Neural-network predictions for known or invented materials (not first-principles results).

1. Xe(110)/cubic ZnS(110) interface: ML-r²SCAN+rVV10 with HSE06 band edges valence band offset ΔE$_{v}$ (positive if lower in ZnS) -1.44 eV
2. BaHI(001)/Cu$_{3}$NbSe$_{4}$(110) interface: ML-r²SCAN+rVV10 with HSE06 band edges valence band offset ΔE$_{v}$ (positive if lower in Cu$_{3}$NbSe$_{4}$) -0.99 eV
3. R-3 CaSnO3(01-12) on R-3m RbPrSe2(10-11): ML-r²SCAN+rVV10 with HSE06 band edges (remark: 4f levels left out) valence band offset ΔE$_{v}$ (positive if lower in RbPrSe$_{2}$) -2.12 eV
4. ZnSnP$_{2}$(100)/AlN(11-20) interface: ML-r²SCAN+rVV10 with HSE06 band edges valence band offset ΔE$_{v}$ (positive if lower in AlN) 2.02 eV
5. InF$_{3}$(01-12)/AgScSe$_{2}$(0001) interface, fit 2: ML-r²SCAN+rVV10 with HSE06 band edges valence band offset ΔE$_{v}$ (positive if lower in AgScSe$_{2}$) -5.74 eV
6. Cmcm Sr3Sn2O7(100) on Fd-3m Si(110), fit 3: ML-r²SCAN+rVV10 with HSE06 band edges valence band offset ΔE$_{v}$ (positive if lower in Si) -3.21 eV
7. C2/c BiVO4(010) on R3m MoS2(0001): ML-r²SCAN+rVV10 with HSE06 band edges valence band offset ΔE$_{v}$ (positive if lower in MoS$_{2}$) -2.05 eV
8. R-3c LaAlO3(10-14) on C2/c SrAl4O7(001): ML-r²SCAN+rVV10 with HSE06 band edges valence band offset ΔE$_{v}$ (positive if lower in SrAl$_{4}$O$_{7}$) 0.07 eV
9. cubic GeTe(100)/cubic Sb(110) interface: ML-r²SCAN+rVV10 with HSE06 band edges valence band offset ΔE$_{v}$ (positive if lower in Sb) 0.15 eV
10. Fd-3m MgAl2O4(100) on Pnma LaFeO3(100): ML-r²SCAN+rVV10 with HSE06 band edges valence band offset ΔE$_{v}$ (positive if lower in LaFeO$_{3}$) -1.27 eV
11. KF(100)/Au$_{2}$O$_{3}$(010) interface: ML-r²SCAN+rVV10 with HSE06 band edges valence band offset ΔE$_{v}$ (positive if lower in Au$_{2}$O$_{3}$) -2.26 eV
12. P63/mmc GaSe(0001) on P-3m1 BaMg2P2(0001): ML-r²SCAN+rVV10 with HSE06 band edges valence band offset ΔE$_{v}$ (positive if lower in BaMg$_{2}$P$_{2}$) -1.13 eV